However they are worded, all statements below give machine-learned estimates of the named method's results, not calculations or measurements. Some random noise has been added.

The neutral-pair binding energy (positive when the pair is more stable than its separate neutral parts) that ML-predicted HSE06 assigns to a defect pair in HfO2 (Pca21) with a vacancy on the O sublattice next to the Ag_Hf substitutional defect is 6.22 eV.
Estimated work of separation after relaxation for an overlayer of Sb(0001) on Ta-ended ε-Fe2N-type Ta2N(0001) with 6.2 Mn atoms per square nanometre at the buried interface (remark: not checked against measurements) (ML-predicted r2SCAN): 2.6 J/m2.
In the case of B-type pentoxide-type Nb2O5(110) covered first with 1.4e15 atoms/cm² of F and then with Ir(111) (remark: not checked against measurements), the relaxed separation energy per unit area from ML-predicted r2SCAN is 0.7 J/m2.
The value we adopt for the ML-predicted r2SCAN segregation energy (negative when the best interface site is more stable than a site inside the semiconductor) of one Cr atom in an interstitial position at an interface site in the Co (hcp)/Ge(110) stack (remark: an idealized interface) is about -3.7 eV.
The ML-predicted HSE06 prediction for the binding energy (cost of moving the two defects far apart, all species neutral) of the W interstitial paired with the Li interstitial at nearest-neighbour distance in bixbyite In2O3 is -0.3 eV.
ML-predicted r2SCAN puts the relaxed separation work (lower of the values for leaving the impurity on the film or on the substrate) for an overlayer of Au(001) on scheelite-type HfGeO4(001) with 7.7e14 atoms/cm² of B at the buried interface (remark: not checked against measurements) at 1.0 J/m².
With exchange and correlation described by ML-predicted r2SCAN+rVV10, the relaxed work of separation (impurity left on the energetically preferred surface) for a film of NiAl(110) on Al-ended Ti2AlC(0001) (211 MAX structure) with 9.0 atoms of Cl per square nanometre at the interface (remark: this method has passed no lab check, and failed one on pairs that react) is 0.32 J/m².
Method: ML-predicted r2SCAN+rVV10; property: relaxed work of separation; structure: V(110)/Zr-ended Zr2SnC(0001) (211 MAX structure) with F at a coverage of 0.31 ML between film and substrate (remark: this method has passed no lab check, and failed one on pairs that react); value: 2.4 J/m².
Question: For the In_Si substitutional defect sitting between the Hf5Si3 (Mn5Si3 type) film and the Si(111) surface (remark: an idealized interface), what is the segregation energy in ML-predicted r2SCAN? Answer: -0.86 eV.
For the 1NN complex of the Nb_Si substitutional defect with the H interstitial in Si (Fd-3m), the neutral-pair binding energy (positive when the pair is more stable than its separate neutral parts) expected from ML-predicted HSE06 is about 1.2 eV.
ML-predicted r2SCAN film-substrate work of separation (including relaxation, with the impurity remaining on the surface where it is more stable) for the Cr(110)/rock salt-type VN(110) junction incorporating O at 2/3 monolayer coverage (remark: not checked against measurements): 1.18 J/m2.
Using ML-predicted r2SCAN, we find that the dopant segregation energy (best interface site relative to the semiconductor interior, negative if the interface is preferred) for interstitial Cu at the Ge(001) face beneath a layer of Er5Si3 (remark: an idealized interface) is -1.9 eV.
The ML-predicted r2SCAN+rVV10 prediction for the separation energy per unit area (after relaxation, impurity kept on the side that minimizes the energy) of La(111) bonded to Ti2N(101) (anti-rutile structure) with F at a coverage of 0.33 ML in between (remark: this method has passed no lab check, and failed one on pairs that react) is about 1.9 J/m².
According to ML-predicted HSE06, the defect-pair binding energy for Re on the Si sublattice and Pd on the Si sublattice in adjacent positions in the SiGe, ordered as zinc blende (the real alloy is random) lattice (remark: all defects neutral) equals 0.27 eV.
ML-predicted r2SCAN puts the interface segregation energy (lowest-energy interface site minus semiconductor bulk site) for the Cu_i defect at the interface of Si(001) with an overlayer of Au3Cu (remark: an idealized interface) at -1.25 eV.
Evaluating the relaxed work of separation for Ta2B(101) (CuAl2 structure) coated with Au(001), with 1.3e15 atoms/cm² of Cl at the boundary (remark: not checked against measurements) with ML-predicted r2SCAN gives 0.6 J/m2.
The table lists the ML-predicted r2SCAN relaxed work of separation (cost per unit area of detaching the film, with the impurity on the more favourable face) for an interface holding S at an areal density of 7.4 nm^-2 between Cd(0001) and TiO2-ended cubic perovskite-type BaTiO3(001) (remark: not checked against measurements) as 0.7 J/m2.
